# Approximate values from a learned model for known or invented materials

crystal, symmetry, case, method, result
NbNi2Ir, Pmmn, (021) surface, ML-RPBE, RPBE adsorption energy of CO -1.76 eV
(111)-oriented Ag₃Pd₂₀Si₆ surface, "Fm3̄m, #225", -, ML-RPBE, hydrogen adsorption energy calculated with the RPBE functional -0.17 eV
(0001)-oriented Th₄Co₁₇Ir₃ surface, "P6̄2m, #189", -, an ML model of the study of adsorption in HSE06+D4 (starting from r2SCAN+rVV10's structures), E_ads of CO (HSE06+D4) -2.38 eV
(211)-oriented YMn₂Al₂C surface, "P4/mmm, #123", -, ML-RPBE, RPBE adsorption energy of OOH 2.00 eV